(102)-oriented tetragonal Mg$_2$PdTi surface [P4/mmm, no. 123] | ML-r²SCAN | mean in-plane tensile surface stress 1.02 N/m
Zr4C3Ga [P63/mmc] | ML-r²SCAN | interband ε$_2$ at 2 eV 17.5